Surrogate-model predictions

Compound	Method	Remark	Work of separation W_sep [J/m^2]
LaOCl(001)/NdSe2(100) interface	surrogate r2SCAN+rVV10	-	0.83
LiZn(100)/SrAgP(10-10) interface	surrogate r2SCAN+rVV10	this method failed a lab check: work of separation	1.16
BaCu2O2(100)/RbLuO2(0001) interface	surrogate r2SCAN+rVV10	-	0.37
Li(110)/LiGa(110) interface	surrogate r2SCAN+rVV10	-	1.36